formula  space group  theory  result
Tl$_{5}$Sn$_{2}$Ge$_{3}$Cl$_{15}$  P2$_{1}$2$_{1}$2$_{1}$  ML-r2SCAN+rVV10  hole effective mass 2.05 m₀
intermetallic Ta$_{7}$Nb$_{2}$Rh$_{2}$  P$\bar{1}$  ML-r2SCAN meta-GGA  predicted energy gap 0.00 eV